Estimates, from a fitted model

ML-estimated electrical resistivity ρ [μΩ-cm]:
Au$_{0.98}$Ni$_{0.02}$ 3.26
NdZn$_4$Ge$_2$Au 48.0
TiBPt$_3$ 64
HfFeHg 96
CaNi (#11) 22.0
CaFe$_2$As$_{1.93}$P$_{0.07}$ (#139) 297
Yb$_3$GeC 128
KRu4As2 118
Nd3RhC3 149
LaIr$_3$Si 62
SrPdSb 41.2
CeSnBa$_2$ 213
In$_8$Ir$_2$S 231
Ti$_2$CuSe$_4$ 324
Ir2Au 15.3
Zr0.97Si0.03O 115
Hg2SrMn2N2 186
Eu$_2$Al$_3$Rh 104
Zr$_2$As 121
Re$_{0.74}$W$_{0.26}$O$_3$ 24.7
TiB12 22.8
Rb(IrO$_3$)$_2$ 318
Ca$_{2.53}$Eu$_{1.47}$In$_3$Ge$_4$ 138
Ti$_{0.1734}$Ce$_{0.6936}$Fe$_{1.463}$Sb 238
Pd$_3$C 44.7
YPt6 30.9
Pr21Mn8Sn7C12 222
Tb$_6$FeN$_2$ 178
Cu$_{0.12}$Al$_{2.88}$C (#62) 55
La2GaZn16 34.3
NbAl$_{12}$ 30.7
BaIn$_6$Rh$_7$ (#58) 34.2